A fitted model's guesses for real and hypothetical materials.

[ML-r²SCAN with HSE06 band edges] CdAl₄Sb₄Se (R3), Se vacancy (V_Se) (remark: further charges may be stable): (0/-) CTL above the VBM = 1.28 eV
[ML-HSE06] Mg₂OS (P3m1), S antisite on the Mg site (S_Mg) (remark: further charges may be stable): (0/-) CTL above the VBM = 2.40 eV
[ML-HSE06] AGGS (I4̄), Ca on the Ga site (Ca_Ga) (remark: further charges may be stable): (0/-) CTL above the VBM = 0.51 eV
[ML-HSE06] yttrium tungstate (Pbcn), Na on the O site (Na_O) (remark: further charges may be stable): (0/-) CTL above the VBM = 5.53 eV
[ML-r²SCAN with HSE06 band edges] Ni2TiO4 (P4322), interstitial O (remark: further charges may be stable): (0/-) CTL above the VBM = 2.29 eV
[ML-HSE06] MgBe6C2N2 (R-3m), N on Mg's site (remark: further charges may be stable): (0/-) CTL above the VBM = 1.00 eV
[ML-HSE06] Te2O3F2 (P-1), N on Te's site (remark: further charges may be stable): (0/-) CTL above the VBM = 1.51 eV
[ML-DD-RSH-CAM] wurtz-stannite Ag₂CdSiS₄, As on the S site (As_S) (remark: further charges may be stable): (0/-) CTL above the VBM = 1.44 eV
[ML-r²SCAN+rVV10 with HSE06 band edges] CdSb2S4 (C2/m), Cr on Cd's site (remark: further charges may be stable): (0/-) CTL above the VBM = 1.51 eV
[ML-r²SCAN+rVV10 with HSE06 band edges] chalcopyrite In₀.₅Ga₀.₅As, Ge on the In site (Ge_In) (remark: further charges may be stable): (0/-) CTL above the VBM = 1.18 eV
[ML-HSE06] LiMgInTeO₆ (Pna2₁), In vacancy (V_In) (remark: further charges may be stable): (0/-) CTL above the VBM = 1.76 eV